Estimated by a model fitted to DFT

With ML-estimated r²SCAN+rVV10, we obtain for Pm-3n Cr3Si(111) on Fm-3m CoSi2(111) a work of separation of 5.09 J/m².